Approximate values from a learned model for possibly hypothetical materials (not first-principles results):

GeO₂N (P2/m, #10) | ML-r2SCAN+rVV10 (remark: without LO-TO splitting) | highest optical phonon frequency at Γ 2698 cm^-1